Values estimated by a neural network for real and hypothetical materials (not first-principles results):

Formula; Symmetry; System; Method; Result
monoclinic Al5In4BS12; #14; temperature: 300; ML-r2SCAN+rVV10; mean lattice thermal conductivity with one isotope of each element at 300 K by the Boltzmann equation in r2SCAN 0.68 W/(m K)
LaScO3; R-3c; -; ML-DFT (r2SCAN); mean lattice thermal conductivity with one isotope of each element at 300 K by the Boltzmann equation in r2SCAN 3.20 W/(m K)
cubic magnesium iodide (MgI2); #205; evaluated at temperature T = 300 K; ML-DFT (r2SCAN); isotopically pure lattice thermal conductivity 1.33 W/(m K)
tetragonal CuEu2GaS4; #121; evaluated at temperature T = 300 K; ML-DFT (r2SCAN); isotopically pure lattice thermal conductivity 1.55 W/(m K)
monoclinic YHfNiSe2S2; #12; temperature: 300; ML-DFT (r2SCAN); mean lattice thermal conductivity with one isotope of each element at 300 K by the Boltzmann equation in r2SCAN 2.57 W/(m K)
orthorhombic EuSc4Ag2Se8; #62; temperature: 300; ML-DFT (r2SCAN); mean lattice thermal conductivity with one isotope of each element at 300 K by the Boltzmann equation in r2SCAN 1.00 W/(m K)
trigonal SrGe9O2; #164; temperature: 300; ML-DFT (r2SCAN); mean lattice thermal conductivity with one isotope of each element at 300 K by the Boltzmann equation in r2SCAN 14.0 W/(m K)
rhombohedral Al3In2GaSb6; #148; temperature: 300; ML-r2SCAN+rVV10; mean lattice thermal conductivity with one isotope of each element at 300 K by the Boltzmann equation in r2SCAN 9.2 W/(m K)
orthorhombic Ba3TaP3O; #62; evaluated at temperature T = 300 K; ML-r2SCAN+rVV10; isotopically pure lattice thermal conductivity 2.42 W/(m K)
Cs2HgS2; I4/mmm; at 300 K; ML-r2SCAN+rVV10; isotopically pure lattice thermal conductivity 1.11 W/(m K)
monoclinic Ba3SrSi2; #10; temperature: 300; ML-DFT (r2SCAN); mean lattice thermal conductivity with one isotope of each element at 300 K by the Boltzmann equation in r2SCAN 0.79 W/(m K)
ThNbN3; C2/c; temperature: 300; ML-DFT (r2SCAN); mean lattice thermal conductivity with one isotope of each element at 300 K by the Boltzmann equation in r2SCAN 4.1 W/(m K)
Fr2NaFeF6; R-3m; at 300 K; ML-r2SCAN+U; isotopically pure lattice thermal conductivity 1.09 W/(m K)
C10H22MgO2; C2/c; at 300 K; ML-DFT (r2SCAN); isotopically pure lattice thermal conductivity 1.57 W/(m K)
CsLiSn2S3; C2; temperature: 300; ML-r2SCAN+rVV10; mean lattice thermal conductivity with one isotope of each element at 300 K by the Boltzmann equation in r2SCAN 0.65 W/(m K)
monoclinic strontium cyanate (SrC2O2N2); #3; evaluated at temperature T = 300 K; ML-DFT (r2SCAN); isotopically pure lattice thermal conductivity 1.52 W/(m K)
orthorhombic LiScSe2; #19; evaluated at temperature T = 300 K; ML-DFT (r2SCAN); isotopically pure lattice thermal conductivity 2.40 W/(m K)
monoclinic Be2AlPN4; #11; temperature: 300; ML-r2SCAN+rVV10; mean lattice thermal conductivity with one isotope of each element at 300 K by the Boltzmann equation in r2SCAN 104 W/(m K)
trigonal CaMg2Bi2; #164; temperature: 300; ML-DFT (r2SCAN); mean lattice thermal conductivity with one isotope of each element at 300 K by the Boltzmann equation in r2SCAN 4.7 W/(m K)
monoclinic LiCu3Si2O6; #12; temperature: 300; ML-DFT (r2SCAN); mean lattice thermal conductivity with one isotope of each element at 300 K by the Boltzmann equation in r2SCAN 26.2 W/(m K)
Cd(SH)F; P212121; at 300 K; ML-DFT (r2SCAN); isotopically pure lattice thermal conductivity 1.63 W/(m K)
tetragonal SrLaPSe; #123; evaluated at temperature T = 300 K; ML-DFT (r2SCAN); isotopically pure lattice thermal conductivity 9.0 W/(m K)
orthorhombic Be2Ge3O8; #72; -; ML-DFT (r2SCAN); mean lattice thermal conductivity with one isotope of each element at 300 K by the Boltzmann equation in r2SCAN 22.9 W/(m K)
chalcopyrite silver aluminum telluride; -; evaluated at temperature T = 300 K; ML-DFT (r2SCAN); isotopically pure lattice thermal conductivity 1.62 W/(m K)
orthorhombic Cu2CdSiTe4; #31; evaluated at temperature T = 300 K; ML-DFT (r2SCAN); isotopically pure lattice thermal conductivity 4.0 W/(m K)
orthorhombic disilicon dinitride oxide (Si2ON2); #36; evaluated at temperature T = 300 K; ML-DFT (r2SCAN); isotopically pure lattice thermal conductivity 95 W/(m K)
orthorhombic Sr2ZnS3; #62; evaluated at temperature T = 300 K; ML-DFT (r2SCAN); isotopically pure lattice thermal conductivity 2.15 W/(m K)
trigonal Sr2CaSe3; #164; evaluated at temperature T = 300 K; ML-r2SCAN+rVV10; isotopically pure lattice thermal conductivity 8.9 W/(m K)
orthorhombic Mn2V3O8; #29; evaluated at temperature T = 300 K; ML-r2SCAN+U; isotopically pure lattice thermal conductivity 4.1 W/(m K)
triclinic Ca3Mn2Zn3O8; #1; -; ML-DFT (r2SCAN); mean lattice thermal conductivity with one isotope of each element at 300 K by the Boltzmann equation in r2SCAN 3.7 W/(m K)
orthorhombic CsCaInO3; #63; -; ML-DFT (r2SCAN); mean lattice thermal conductivity with one isotope of each element at 300 K by the Boltzmann equation in r2SCAN 4.2 W/(m K)
Dy3NiGaS7; P63; at 300 K; ML-DFT (r2SCAN); isotopically pure lattice thermal conductivity 1.69 W/(m K)